Wherever a method is named below, the value is a machine-learned estimate of what it would give, not a calculation or measurement. Some random noise has been added.

Using ML-HSE06, we find that the pair binding energy for the 1NN complex of P occupying one O site with substitutional Te on the O site in Sc2O3 (Ia-3) (remark: all defects neutral) is 1.3 eV.
The ML-r2SCAN+rVV10 result for the relaxed separation work of Mo(110) bonded to Co-ended FeSi-type CoSi(111) with F impurities at 4.0e14 cm⁻² in between (remark: this method has passed no lab check, and failed one on pairs that react) is 2.5 J/m2.
Within ML-HSE06, the pair stabilization energy (energy saved by combining two neutral defects into a neutral complex) for Ge (Fd-3m) containing an extra Cu atom between lattice sites and an extra vanadium atom between lattice sites as nearest neighbours comes to 1.1 eV.
As for AlN (P63mc) containing Br occupying one N site and a single N interstitial as nearest neighbours, the pair stabilization energy (energy saved by combining two neutral defects into a neutral complex) with ML-HSE06 comes out at about 3.5 eV.
